ML estimates (not simulated directly):

formula; space group; system; functional; remark; result
HfAu4Zn2; R-3m; -; ML-DFT-r2SCAN; -; shear modulus 24.9 GPa
Ti2V2Mn; I4/mmm; Mn and V on each other's sites, charge: 0; ML-DFT-r2SCAN; -; energy required to interchange two atoms on nearby lattice sites 0.02 eV
LuPdAl; Imma; -; ML-DFT-r2SCAN; -; shear modulus 59 GPa
melt-quenched amorphous Ti-Se-S-Sn (31 at.% Se, 15 at.% S and 12 at.% Sn, balance Ti); -; -; ML-r2SCAN with HSE06's shift; "a learned potential made the glass; this method failed a lab check"; predicted E_Tauc 1.93 eV
a-Ta0.9Pr0.1O2.4 on Ge; -; -; ML-r2SCAN with hybrid band edges; "a learned potential made the glass; this method failed a lab check; 4f levels left out"; conduction band offset (CBO, Ta0.9Pr0.1O2.4 minus Ge) 1.73 eV
Co3Pd5; Cmmm; -; ML-DFT-r2SCAN; -; predicted Eg 0.00 eV
Cr3Se2; Cmcm; (001) surface; ML-DFT-r2SCAN; -; vacuum work function 4.21 eV
Nb; P6/mmm; (11-20) surface; ML-DFT-r2SCAN; -; vacuum work function 4.47 eV
Ti8Ir2Ga; C2/m; (31-1)-oriented surface; ML-RPBE; -; Ead of S using RPBE -3.33 eV
HoHBrF; R-3m; -; ML-DFT-HSE06; 4f levels left out; predicted Eg 5.05 eV
ZrScB10W; I41/a; -; ML-DFT-r2SCAN; -; plasma frequency 3.48 eV
Ru(0001) bonded to ScPO4(100) (zircon type); -; -; ML-r2SCAN+rVV10 with HSE06 band edges; -; Ec − EF at the interface 2.27 eV
Sr3ZrP4; P3m1; -; ML-DFT-r2SCAN; -; plasma frequency 1.65 eV
Sr3Sn2O7; I4/mmm; (114)-oriented surface; ML-DFT-r2SCAN; -; surface energy per unit area 1.23 J m-2
Ca2Al2Fe2Pb2Se5O5; P-1; at 300 K; ML-r2SCAN+U; -; lattice thermal conductivity κl in the absence of isotopic disorder 1.02 W/(m·K)
C7H6ClNO; P21/c; -; ML-r2SCAN, quasi-harmonic to first order; -; mean linear thermal expansion coefficient at room temperature from r2SCAN 21.8 ppm/°C